ML estimates for known or invented materials (not calculations)

Crystal, Space group, Method, Estimated Eg [eV]
K2CaPtO4, P-1, ML-HSE06 hybrid DFT, 2.34
Ir₂Cr₃O₈, Cmce, ML-HSE06 hybrid DFT, 0.62
Sr₇CaTe₈, Fm3̄m, ML-HSE06 hybrid DFT, 2.43
CaPbAl4Si4O16, P-3, ML-HSE06 hybrid DFT, 5.90
Y₄InGaFe₁₄O₂₅, Cmcm, ML-HSE06 hybrid DFT, 1.72
Hf3CdN, Pnma, ML-HSE06 hybrid DFT, 0.00
RhPt₁₁O₄₈, P1, ML-HSE06 hybrid DFT, 1.48
BaYInO4, P21/c, ML-HSE06 hybrid DFT, 4.24
Zn₂SnS₃, Cmc2₁, ML-HSE06 hybrid DFT, 2.40
C₁₆H₁₄Cl₂N₂S₂, P1̄, ML-HSE06 hybrid DFT, 3.56
K₂Sn(CO₃)₂·4H₂O, P2₁/c, ML-HSE06 hybrid DFT, 5.84
Rb₂MoF₆, P3̄m1, ML-HSE06 hybrid DFT, 2.13